Surrogate-model predictions

compound; method; remark; work of separation [J/m²]
C2/m Pt₃Si(101̄)/I4̄2d CuInS₂(110); ML-predicted r2SCAN+rVV10; this method failed a lab check: work of separation; 1.6
I-42d MgGeAs2(100) on I4mm Pb2ZrTiO6(110) [perovskite (100)]; ML-predicted r2SCAN+rVV10; -; 1.5
I4̄2m V₃S(101)/I4/mmm ZrH₂(101); ML-predicted r2SCAN+rVV10; -; 2.6
C2/c ZnSiO3(110) on Pnma Sr2Ge(100); ML-predicted r2SCAN+rVV10; -; 1.4
Fm-3m Pd(100) on P63/mmc Mo2GaC(0001); ML-predicted r2SCAN+rVV10; -; 5.3
I4̄2d ZnSiAs₂(100)/Cmcm InVO₄(011); ML-predicted r2SCAN+rVV10; -; 1.3
Pm-3m ScPd3(111) on Pm-3m YbPd(111); ML-predicted r2SCAN+rVV10; -; 2.8
Immm Nb₃B₄(001)/Pnnm Zr₂Se(100); ML-predicted r2SCAN+rVV10; -; 2.7
R3̄ BaSnF₆(101̄0)/P6₃mc AlN(112̄0); ML-predicted r2SCAN+rVV10; -; 2
P6₃/mmc Os(0001)/Pm3̄m ScPt₃(100); ML-predicted r2SCAN+rVV10; -; 4.6
Pm3̄m SrTl(100)/P6₃mc MoN(101̄0); ML-predicted r2SCAN+rVV10; -; 2
Im3̄ CoSb₃(110)/F4̄3m YNiSb(110); ML-predicted r2SCAN+rVV10; -; 2.1
I4/mmm NbPd₃(101)/Pnma SnS(100); ML-predicted r2SCAN+rVV10; this method failed a lab check: work of separation; 2.8
R3̄m HgIn(101̄4)/Fd3̄m Bi₂Ir₂O₇(111); ML-predicted r2SCAN+rVV10; -; 1.5
Cmcm Nb₂B₃(111)/Fm3̄m Cu(100); ML-predicted r2SCAN+rVV10; -; 3.3
Fm3̄m Ac(100)/P4₂/mnm IrO₂(101); ML-predicted r2SCAN+rVV10; -; 4.5
Fm3̄m InTe(110)/F4̄3m CuI(100); ML-predicted r2SCAN+rVV10; this method failed a lab check: work of separation; 0.6
Fm-3m Rb2Te(111) on Pm-3m K3AuO(110); ML-predicted r2SCAN+rVV10; -; 0.4
C2/m TiO(20-1) on P63/mmc AuSn(0001); ML-predicted r2SCAN+rVV10; -; 2.5
Cmcm YSi(010)/R3̄ MnTiO₃(0001); ML-predicted r2SCAN+rVV10; this method failed a lab check: work of separation; 2.1
Fm3̄m Ir(110)/P6₃/mmc Ru(101̄0); ML-predicted r2SCAN+rVV10; -; 5.4
Fm3̄m LiCl(100)/P2₁ Te₂O₅(001); ML-predicted r2SCAN+rVV10; -; 0.4
Im-3m Na(110) on Fm-3m Al(111); ML-predicted r2SCAN+rVV10; -; 0.9
Rh(001) on TaN-ended TaN(11−21) (ε-TaN structure); ML-predicted r2SCAN+rVV10; this method has passed no lab check, and failed one on pairs that react; 4.3